{"compound": "NaNdGeO4", "space_group": "C2/c", "system": "300 K", "method": "ML-r²SCAN", "isochoric heat capacity [MJ/(m³ K)]": 2.32}
{"compound": "Cr2SiS4", "space_group": "Pnma", "system": "300 K", "method": "ML-r²SCAN", "isochoric heat capacity [MJ/(m³ K)]": 1.91}
{"compound": "HgIn4As4S", "space_group": "P4/mmm", "system": "300 K", "method": "ML-r²SCAN+rVV10", "isochoric heat capacity [MJ/(m³ K)]": 1.43}
{"compound": "MgNi2O4", "space_group": "I4_1/a", "system": "300 K", "method": "ML-r²SCAN+U", "isochoric heat capacity [MJ/(m³ K)]": 3.06}